Machine-learning estimates, not calculations

According to ML-predicted r2SCAN, the interstitial Ni atom in charge state +2 in zinc-blende ZnSe has an energy barrier for diffusion (excluding formation) of 0.53 eV. According to surrogate r2SCAN, Ge interstitial [+2] in BAs (zinc-blende) has a rate-limiting migration barrier of 1.8 eV. According to estimated r2SCAN, interstitially diffusing Ca, q = +2 in ZrO2 [P42/nmc] (tetragonal) has a migration barrier of 2.16 eV. According to surrogate r2SCAN, diffusing Ti interstitials carrying total charge +1 in Si3N4 [P63/m] (β-phase) has a migration energy of 0.7 eV. At the ML-estimated HSE06 level, Y interstitial carrying total charge +3 in polar orthorhombic HfO2 shows an activation energy for migration of 2.47 eV. According to estimated HSE06, N substituting F and migrating via a F vacancy in charge state +1 in fluorite CaF2 has a diffusion barrier of 1.34 eV. According to surrogate r2SCAN, Fe_Zn–V_Zn pair [0] in wurtzite ZnO has an activation energy for migration of 1.35 eV. At the ML-estimated r2SCAN level, W_int in the +1 charge state in YOF [R-3m] (rhombohedral) shows a rate-limiting migration barrier of 1.74 eV.